crystal  symmetry  method  result
Hf<sub>3</sub>SiN<sub>2</sub>  Amm2, #38  ML-DFT-r2SCAN  L* (CIELAB colour) 80.1
Fe2Cu3Ge8O10  P-1  ML-DFT-r2SCAN  vibrational Helmholtz free energy at 100 K 49.0 meV atom⁻¹